Crystal & Theory & n-type Schottky barrier [eV] \\
\hline
CoAl(110) on Ga2O3(0001) (corundum structure) & ML-r2SCAN+rVV10 with HSE06 band edges & 1.12 \\
Hf(0001) in contact with Sr-terminated SrZrO₃(010) & ML-r2SCAN+rVV10 with HSE06 band edges & 0.74 \\
Os(0001) in contact with BaF₂(111) & ML-r2SCAN+rVV10 with HSE06 band edges & 3.66 \\
Sn(100) in contact with MgTiO₃(101̄4) & ML-r2SCAN+rVV10 with HSE06 band edges & 1.03 \\